{"formula": "Ga2SSe", "sg": "P4mm", "xc": "ML-hybrid DFT (HSE06)", "predicted E_gap [eV]": 1.1}
{"formula": "monoclinic SrZnB2O5", "sg": "P2", "xc": "ML-hybrid DFT (HSE06)", "predicted E_gap [eV]": 5.6}
{"formula": "Rh2WO6", "sg": "P21/c", "xc": "ML-hybrid DFT (HSE06)", "predicted E_gap [eV]": 1.6}
{"formula": "Ba4CaSO8", "sg": "Cmmm", "xc": "ML-hybrid DFT (HSE06)", "predicted E_gap [eV]": 4.1}